These calculated values have been blurred a little, so none is exact.

The energy relative to the main interface site (in place of Si, in the third atomic layer of Si0.75Ge0.25) obtained with approximate HSE06 for substitutional Mg on Ge or Si sites at the Si/Si0.75Ge0.25(001) heterointerface (sheet concentration of 1.66×10¹⁴ atoms/cm²) (remark: the alloy is an ordered stand-in) is about -0.05 eV.
Checked the approximate r2SCAN energy relative to the main interface site (in place of As, in the interior of GaAs) for O_As at the Al0.25Ga0.75As/GaAs(001) interface (sheet concentration of 1.56×10¹⁴ atoms/cm²) and got about 0.5 eV.
The short answer is that the approximate r2SCAN energy relative to the main interface site (in place of Al, in the interior of In0.5Al0.5P) for germanium incorporated on aluminum, gallium or indium sites at the interface between In0.5Al0.5P and the In0.5Ga0.5P(001) substrate (sheet concentration of 1.55×10¹⁴ atoms/cm²) is 0.2 eV.
The short answer is that the approximate r2SCAN energy relative to the main interface site (in place of Al, in the second atomic layer of Al0.25Ga0.75As) for Be in place of Al or Ga at the interface of Al0.25Ga0.75As on GaAs(001) (1.56×10¹⁴ per cm²) is 0.02 eV.
Using approximate HSE06, we find that the energy relative to the main interface site (in place of Ge, in the interior of Si0.5Ge0.5) for a substitutional S impurity (Ge or Si site) at the Si0.5Ge0.5-on-Si(001) interface (sheet concentration of 1.69×10¹⁴ atoms/cm²) (remark: the alloy is an ordered stand-in) is 0.04 eV.
System: cadmium incorporated on aluminum, gallium or indium sites at the interface between In0.5Al0.5P and the In0.5Ga0.5P(001) substrate (sheet concentration of 1.55×10¹⁴ atoms/cm²); functional: approximate r2SCAN; energy relative to the main interface site (in place of Ga, in the eighth atomic layer of In0.5Ga0.5P): about -0.08 eV.
Checked the approximate r2SCAN energy relative to the main interface site (as an interstitial, in the interior of Si) for Cu in an interfacial interstitial site of the Si0.75Ge0.25/Si(001) heterostructure (sheet concentration of 1.69×10¹⁴ atoms/cm²) (remark: the alloy is an ordered stand-in) and got 0.0 eV.
The approximate r2SCAN data give the energy relative to the main interface site (in place of In, in the third atomic layer of InP) for iron sitting on gallium or indium sites where the In0.5Ga0.5As layer meets the underlying InP(001) (sheet concentration of 1.43×10¹⁴ atoms/cm²) as about -0.04 eV.
Next is Cu as an interstitial at the interface of Ge on Si(001) (1.69×10¹⁴ per cm²) (remark: another sort of site lies lower), where approximate r2SCAN puts the energy relative to the main interface site (as an interstitial, in the interior of Ge) at about 0.50 eV.
Applied to O as an interstitial at the interface of GaAs on Ge(001) (1.55×10¹⁴ per cm²) (remark: a nearly equal site gives another shift), approximate r2SCAN gives the energy relative to the main interface site (as an interstitial, in the interior of GaAs) as 0.6 eV.
Estimated energy relative to the main interface site (in place of Si, in the interior of Si) for Cl in an interfacial interstitial site of the Ge-on-Si(111) heterostructure (sheet concentration of 1.95×10¹⁴ atoms/cm²) (remark: another sort of site lies lower) (approximate r2SCAN): -0.51 eV.
The short answer is that the approximate r2SCAN energy relative to the main interface site (as an interstitial, in the interior of Si) for the H interstitial at the interface between the Si layer and the underlying Si0.75Ge0.25(001) (sheet concentration of 1.66×10¹⁴ atoms/cm²) (remark: the alloy is an ordered stand-in) is 0.0 eV.
In the approximate HSE06 description of Bi_As at the Al0.25Ga0.75As/GaAs(001) interface (sheet concentration of 1.56×10¹⁴ atoms/cm²), the energy relative to the main interface site (in place of As, in the interior of GaAs) is 0.07 eV.
The energy relative to the main interface site (in place of Si, in the second atomic layer of Si0.5Ge0.5) for Be in place of Ge or Si at the interface of Si0.5Ge0.5 on Si(001) (1.69×10¹⁴ per cm²) (remark: the alloy is an ordered stand-in), according to approximate HSE06, is -0.03 eV.
